Approximate values from a learned model for possibly hypothetical materials (not simulated directly).

crystal & method & remark & hole barrier from the first layer into the second [eV] \\
\hline
In0.9375Al0.0625As0.5625P0.4375/Hg0.6875Mg0.3125S0.6875Se0.3125 on GaAs(001) & ML-HSE06 + SOC & this method failed a lab check & 0.75 \\
In₀.₁₈₇₅Al₀.₀₆₂₅Ga₀.₇₅As/Al₀.₇₅Ga₀.₂₅Sb interface, pseudomorphic on InP(001) & ML-HSE06 + SOC & this method failed a lab check & -0.46 \\
InP₀.₉₃₇₅Sb₀.₀₆₂₅/In₀.₇₅Al₀.₂₅P interface, pseudomorphic on In₀.₅Al₀.₅P(110) & ML-HSE06 + SOC & this method failed a lab check & 0.49 \\
Cd₀.₉₃₇₅Mg₀.₀₆₂₅S/Al₀.₈₁₂₅Ga₀.₁₈₇₅As interface, pseudomorphic on GaAs(001) & ML-HSE06 + SOC & this method failed a lab check & -1.10 \\
Al₀.₅₆₂₅Ga₀.₄₃₇₅N/Cd₀.₁₈₇₅Zn₀.₈₁₂₅O interface, pseudomorphic on GaN(101̄0) & ML-HSE06 + SOC & this method failed a lab check & -0.45 \\
AlAs₀.₃₇₅Sb₀.₆₂₅/In₀.₂₅Al₀.₇₅As₀.₄₃₇₅Sb₀.₅₆₂₅ interface, pseudomorphic on InP(001) & ML-HSE06 + SOC & this method failed a lab check & -0.12 \\
ZnS₀.₁₈₇₅Se₀.₂₅Te₀.₅₆₂₅/In₀.₅Al₀.₃₇₅Ga₀.₁₂₅As interface, pseudomorphic on InP(001) & ML-HSE06 + SOC & this method failed a lab check & -0.14 \\
In₀.₅Al₀.₅As/AlAs₀.₈₁₂₅Sb₀.₁₈₇₅ interface, pseudomorphic on In₀.₇₅Al₀.₂₅As(001) & ML-HSE06 + SOC & this method failed a lab check & -0.08 \\
AlP/In0.4375Al0.5625As0.1875P0.8125 on GaAs(110) & ML-HSE06 + SOC & this method failed a lab check & -0.27 \\
In0.6875Ga0.3125As/Cd0.5Mg0.5S0.3125Se0.6875 on In0.375Al0.625As(001) & ML-HSE06 + SOC & this method failed a lab check & 1.44 \\
In0.125Al0.1875Ga0.6875N/Al0.3125Ga0.6875N on AlN(0001) & ML-HSE06 + SOC & this method failed a lab check & 0.34 \\
Si0.15625Ge0.84375/Si0.09375Ge0.875Sn0.03125 on Ge(001) & ML-HSE06 + SOC & this method failed a lab check & -0.09 \\
Si0.9375Ge0.0625/Si0.84375Ge0.15625 on InP(001) & ML-HSE06 + SOC & this method failed a lab check & -0.04 \\
Al₀.₆₂₅Ga₀.₃₇₅As/Al₀.₀₆₂₅Ga₀.₉₃₇₅As₀.₄₃₇₅P₀.₅₆₂₅ interface, pseudomorphic on GaAs(001) & ML-HSE06 + SOC & this method failed a lab check & -0.16 \\
In₀.₁₈₇₅Ga₀.₈₁₂₅As₀.₆₂₅Sb₀.₃₇₅/Cd₀.₈₁₂₅Mg₀.₁₈₇₅S₀.₉₃₇₅Se₀.₀₆₂₅ interface, pseudomorphic on InP(001) & ML-HSE06 + SOC & this method failed a lab check & 1.83 \\
Cd₀.₂₅Zn₀.₇₅O/Mg₀.₁₂₅Zn₀.₈₇₅O interface, pseudomorphic on AlN(0001) & ML-HSE06 + SOC & this method failed a lab check & 0.21 \\
Si₀.₄₆₈₇₅Ge₀.₅₃₁₂₅/CdS interface, pseudomorphic on Si(001) & ML-HSE06 + SOC & this method failed a lab check & 1.45 \\
CdS/Hg₀.₁₂₅Mg₀.₈₇₅S₀.₆₈₇₅Te₀.₃₁₂₅ interface, pseudomorphic on InP(110) & ML-HSE06 + SOC & this method failed a lab check & -0.54 \\
AlAs/Si₀.₀₆₂₅Ge₀.₈₄₃₇₅Sn₀.₀₉₃₇₅ interface, pseudomorphic on Si₀.₂₅Ge₀.₇₅(001) & ML-HSE06 + SOC & this method failed a lab check & -1.39 \\
AlAs/In₀.₇₅Al₀.₂₅As interface, pseudomorphic on GaSb(001) & ML-HSE06 + SOC & this method failed a lab check & -0.13 \\
GaSb/In₀.₃₇₅Al₀.₅Ga₀.₁₂₅As interface, pseudomorphic on InAs(001) & ML-HSE06 + SOC & this method failed a lab check & 0.68 \\
Ge/Cd0.3125Mg0.6875S on AlAs0.9375P0.0625(001) & ML-HSE06 + SOC & this method failed a lab check & 2.49 \\
AlAs₀.₆₂₅P₀.₃₇₅/Al₀.₃₇₅Ga₀.₆₂₅As₀.₇₅Sb₀.₂₅ interface, pseudomorphic on Si₀.₆₂₅Ge₀.₃₇₅(001) & ML-HSE06 + SOC & this method failed a lab check & -1.02 \\
GaAs₀.₁₈₇₅Sb₀.₈₁₂₅/In₀.₉₃₇₅Al₀.₀₆₂₅P interface, pseudomorphic on GaSb(001) & ML-HSE06 + SOC & this method failed a lab check & 0.77 \\